ML-r2SCAN gives Ti2Zn3CuPd5Ru3 (Cm) an ε2 at 0.75 eV excluding the intraband (Drude) term of 50.2.
ML-r2SCAN+rVV10 gives LaY₄Pt₅ (No. 71) an ε2 at 0.75 eV excluding the intraband (Drude) term of 20.3.
ML-r2SCAN gives Zr6MgAu (I4/mmm) an ε2 at 0.75 eV excluding the intraband (Drude) term of 62.
ML-r2SCAN gives AuTiSe₂ (No. 166) an ε2 at 0.75 eV excluding the intraband (Drude) term of 9.3.
ML-r2SCAN predicts that Eu₄CaB₃Te₆ (No. 14) has an ε2 at 0.75 eV excluding the intraband (Drude) term of 4.70.
ML-r2SCAN predicts that Ta₂V₃Mn (No. 166) has an ε2 at 0.75 eV excluding the intraband (Drude) term of 24.7.
ML-r2SCAN predicts that Ac10Al5SiAg5Sn (R3m) has an ε2 at 0.75 eV excluding the intraband (Drude) term of 38.5.
ML-r2SCAN gives Ta₂S₃ (No. 11) an ε2 at 0.75 eV excluding the intraband (Drude) term of 22.2.
ML-r2SCAN predicts that La₂NiZn₃ (No. 25) has an ε2 at 0.75 eV excluding the intraband (Drude) term of 66.
ML-r2SCAN predicts that TiIr₃Cu₂ (No. 65) has an ε2 at 0.75 eV excluding the intraband (Drude) term of 60.
ML-r2SCAN gives Sr2Y4SbAs3 (P-4m2) an ε2 at 0.75 eV excluding the intraband (Drude) term of 10.3.
ML-r2SCAN gives SrTa₄Si₂ (No. 65) an ε2 at 0.75 eV excluding the intraband (Drude) term of 29.6.
ML-r2SCAN predicts that Sr2Mg17 (R-3m) has an ε2 at 0.75 eV excluding the intraband (Drude) term of 74.
ML-r2SCAN gives BaMg₉Pd₃ (No. 12) an ε2 at 0.75 eV excluding the intraband (Drude) term of 68.
ML-r2SCAN gives Ca₅TaCr₄ (No. 123) an ε2 at 0.75 eV excluding the intraband (Drude) term of 30.6.
ML-r2SCAN predicts that Ca₄AuIn₃ (No. 123) has an ε2 at 0.75 eV excluding the intraband (Drude) term of 23.6.
ML-r2SCAN gives Sc₈Ge₃PSe₄ (No. 166) an ε2 at 0.75 eV excluding the intraband (Drude) term of 4.13.
ML-r2SCAN gives BaHf₅N₇ (No. 63) an ε2 at 0.75 eV excluding the intraband (Drude) term of 8.3.
ML-r2SCAN gives Sb6Fe2O (Fm-3m) an ε2 at 0.75 eV excluding the intraband (Drude) term of 43.2.
ML-r2SCAN predicts that NiAl3 (Pnma) has an ε2 at 0.75 eV excluding the intraband (Drude) term of 43.4.
ML-r2SCAN gives FeIr₅V₂ (No. 139) an ε2 at 0.75 eV excluding the intraband (Drude) term of 69.
ML-r2SCAN predicts that La₂Sc₃Ni₆Te₂P₆ (No. 6) has an ε2 at 0.75 eV excluding the intraband (Drude) term of 23.0.
ML-r2SCAN predicts that SrRhGa₂ (No. 166) has an ε2 at 0.75 eV excluding the intraband (Drude) term of 24.2.
ML-r2SCAN predicts that TaIn₈Ga₂ (No. 12) has an ε2 at 0.75 eV excluding the intraband (Drude) term of 90.
ML-r2SCAN+rVV10 predicts that Ba₃Ce₂F (No. 63) has an ε2 at 0.75 eV excluding the intraband (Drude) term of 34.0.
ML-r2SCAN gives Sr3Ni6Rh9C5O2 (Amm2) an ε2 at 0.75 eV excluding the intraband (Drude) term of 39.5.
ML-r2SCAN gives La₂Mg₄RhRu (No. 38) an ε2 at 0.75 eV excluding the intraband (Drude) term of 40.9.
ML-r2SCAN+rVV10 gives La₂CaZn₂Ge₂ (No. 123) an ε2 at 0.75 eV excluding the intraband (Drude) term of 24.1.
ML-r2SCAN predicts that Nb21Sb6IrN18 (Fd-3m) has an ε2 at 0.75 eV excluding the intraband (Drude) term of 62.
ML-r2SCAN gives NaZrTi₆N₈ (No. 225) an ε2 at 0.75 eV excluding the intraband (Drude) term of 16.3.
ML-r2SCAN gives La₈Zn₂Pd (No. 12) an ε2 at 0.75 eV excluding the intraband (Drude) term of 66.
ML-r2SCAN gives Hf₂Ru₅Zr₄ (No. 55) an ε2 at 0.75 eV excluding the intraband (Drude) term of 36.3.